Rough figures, taken from calculations and perturbed at random.

This section concerns Sb in place of N at the interface of In0.25Ga0.75N on GaN(0001) (2.85×10¹⁴ per cm²), whose interface segregation energy with respect to a bulk-like site in In0.25Ga0.75N in approximate DFT (r2SCAN) is about -0.13 eV.
Going by approximate hybrid DFT (HSE06), the interface segregation energy with respect to a bulk-like site in Si0.75Ge0.25 for Te in place of Ge or Si at the interface of Si0.75Ge0.25 on Si(110) (1.19×10¹⁴ per cm²) (remark: the alloy is an ordered stand-in) should be -0.03 eV.
The predicted segregation energy relative to bulk silicon for Ge in place of Si at the interface of GaP on Si(001) (0.84×10¹⁴ per cm²), using approximate DFT (r2SCAN), is -0.07 eV.
Approximate DFT (r2SCAN) predicts the segregation energy relative to bulk germanium for interstitial sodium at the interface of germanium grown on (111)-oriented silicon (at a coverage of 1.95 × 10¹⁴ atoms cm⁻²) to be about -0.09 eV.
In this work, the segregation energy relative to bulk silicon for the Si0.5Ge0.5/Si(111) heterostructure with an interfacial Ge or Si atom replaced by Se (at a coverage of 1.95 × 10¹⁴ atoms cm⁻²) (remark: the alloy is an ordered stand-in) at the approximate DFT (r2SCAN) level is -0.01 eV.
For the segregation energy relative to bulk germanium of Te replacing Ge or Si at the interface between Ge and the Si(001) substrate (at a coverage of 1.69 × 10¹⁴ atoms cm⁻²), approximate hybrid DFT (HSE06) yields about -0.03 eV.
